These calculated values have been blurred a little, so none is exact

We ran approximate HSE on a missing N atom complexed with Zr substituting for Al (VN–ZrAl) in aluminum nitride AlN and found that its E_bind (energy released on pairing) for Zr_Al⁰ + v_N⁻ -> (Zr_Al–v_N)⁻ is 3.21 eV.
When F at an interstitial site complexed with S substituting for O (Fᵢ–S_O) in monoclinic HfO₂ (No. 14) is calculated with approximate HSE (remark: S_O–F_i can rearrange into a lower defect; F_i can rearrange into a lower defect), the E_bind (energy released on pairing) for Fermi level in the middle of the gap is 0.58 eV.